ML estimates (not calculations):

[ML-r2SCAN] ZnB4N4(0001) (P-3m1): electron work function = 4.0 eV
[ML-r2SCAN] Cd8Cu9Sr2(10-10) (R-3m): electron work function = 3.5 eV